* InAlTeO₆ [#149]: ML-DFT (r2SCAN) ion-clamped dielectric constant (r²SCAN) 3.7
* ZnGa₂SiO₆ [#14]: ML-HSE06, on the structure from r2SCAN+U electronic part of the relative permittivity (εel) 3.4
* Rb₂Cu₂AsH₂O₇ [#44]: ML-DFT (r2SCAN) ion-clamped dielectric constant (r²SCAN) 3.2
* Rb3PaS8 [I-42m]: ML-DFT (r2SCAN) ion-clamped dielectric constant (r²SCAN) 4.2
* CdI [#166]: ML-DFT (r2SCAN) ion-clamped dielectric constant (r²SCAN) 5.0
* ReO₃F [#14]: ML-r2SCAN and r2SCAN+rVV10 electronic part of the relative permittivity (εel) 3.3
* SrCu2GeS4 [Ama2]: ML-DFT (r2SCAN) electronic part of the relative permittivity (εel) 6.6
* Er(OH)2Cl [P21/m]: ML-r2SCAN and r2SCAN+rVV10 electronic part of the relative permittivity (εel) 3.3
* RbAgS [#161]: ML-DFT (r2SCAN) electronic part of the relative permittivity (εel) 3.8
* CuInBi₄Se₈ [#216]: ML-r2SCAN+U and HSE06 electronic part of the relative permittivity (εel) 11
* ZnGeMoO₆ [#113]: ML-r2SCANh electronic part of the relative permittivity (εel) 5.2
* Ag₃GeF₇ [#8]: ML-DFT (r2SCAN) electronic part of the relative permittivity (εel) 2.9
* Zn₂AsP [#29]: ML-HSEsol electronic part of the relative permittivity (εel) 13
* GaP₆N₁₁ [#8]: ML-DFT (r2SCAN) ion-clamped dielectric constant (r²SCAN) 4.6
* Sr3Ca9Cu17O29 [P-1]: ML-DFT (r2SCAN) ion-clamped dielectric constant (r²SCAN) 5.8
* Sr₂ScTaO₆ [#12]: ML-hybrid DFT (HSE06) electronic part of the relative permittivity (εel) 4.0